Machine-learning estimates, not calculations

crystal, functional, remark, work of separation [J/m²]
cubic TiW(110) [bcc (110)]/cubic Ir3Ge7(110) junction, surrogate r²SCAN+rVV10, -, 3.9
titanium dioxide (110) [P4_2/mnm]/cubic potassium oxide (110) junction, surrogate r²SCAN+rVV10, -, 0.93
P-3m1 La2O3(0001) on Ibam Ba2ZnSb2(110), surrogate r²SCAN+rVV10, -, 0.55
body-centered cubic tantalum(111)/cubic LaCd(110) junction, surrogate r²SCAN+rVV10, -, 2.77
P-3m1 TiTe2(0001) on Cmcm ZrGe2(010), surrogate r²SCAN+rVV10, -, 1.18
P42/mnm Ti2N(110) on Pm-3m Ni3Si(100), surrogate r²SCAN+rVV10, -, 4.74
cubic BaNbO3(100)/cubic HfW2(100) junction, surrogate r²SCAN+rVV10, -, 2.91
CsCl-type PrMg(110)/cubic lanthanum nitride (100) junction, surrogate r²SCAN+rVV10, this method failed a lab check: work of separation, 1.17
face-centered cubic gold(111)/monoclinic bismuth diselenide (100) junction, surrogate r²SCAN+rVV10, this method failed a lab check: work of separation, 0.79
hexagonal Zr5Al3C(10-11)/cubic thorium mononitride (111) junction, surrogate r²SCAN+rVV10, -, 2.53
orthorhombic nickel monosilicide (001)/hexagonal Nb2AlC(10-10) junction, surrogate r²SCAN+rVV10, -, 2.73
P63/m Si3N4(10-10) on Pnma MoO3(100), surrogate r²SCAN+rVV10, -, 1.51
cubic zinc sulfide (110)/cubic zinc telluride (110) junction, surrogate r²SCAN+rVV10, -, 0.2
cubic Cu3Au(111)/hexagonal rhenium(0001) junction, surrogate r²SCAN+rVV10, -, 4.22
monoclinic molybdenum dioxide (010)/tetragonal indium bismuthide (102) junction, surrogate r²SCAN+rVV10, -, 0.59
silicon carbide (111)B [F-43m]/4H-CdBr2(0001) junction, surrogate r²SCAN+rVV10, -, 0.4